Calculated results with some random noise added

- alpha-Al2O3 in R-3c, O interstitial beside a Hf atom occupying an Al site: approximate HSE06 transition level for +1/-1 relative to the VBM 3.61 eV
- hafnon, HfSiO4, N_O-Y_Hf pair: approximate HSE06 (remark: the host may rearrange around N_O–Y_Hf(+1)) location of ε(+1/0) above the valence band edge 1.8 eV
- bixbyite In2O3, Al substituting for In with the C-on-O substitution as its nearest neighbour: approximate HSE06 transition level above valence band (+4/+2) 2.25 eV
- C-type Y2O3, complex of one Zr atom in place of a host Y atom and one Ca atom in place of a host Y atom at nearest-neighbour separation: approximate HSE06 transition level for +1/0 relative to the VBM 0.25 eV